1L-α-In2Se3 (tetrahedral In down) on a Ta2Se electrode by ML-r²SCAN+rVV10 => ideal work of separation (unrelaxed) 0.31 J/m^2
1L-Bi2Se3 on an Ag(110) electrode by ML-r²SCAN+rVV10 => ideal work of separation (unrelaxed) 0.84 J/m^2
monolayer GeS on Sb(01-12) by ML-r²SCAN+rVV10 => ideal work of separation (unrelaxed) 0.40 J/m^2
1L-SnO on an AuIn2(111) electrode by ML-r²SCAN+rVV10 => ideal work of separation (unrelaxed) 0.44 J/m^2
monolayer TiS3 on Al(111) by ML-r²SCAN+rVV10 => ideal work of separation (unrelaxed) 1.41 J/m^2
monolayer Bi2Te3 on TaC(100) by ML-r²SCAN+rVV10 => ideal work of separation (unrelaxed) 0.67 J/m^2
1L-InSe on an AuIn2(111) electrode by ML-r²SCAN+rVV10 => ideal work of separation (unrelaxed) 0.34 J/m^2
1L-WSi2N4 on a HfN(100) electrode by ML-r²SCAN+rVV10 => ideal work of separation (unrelaxed) 0.70 J/m^2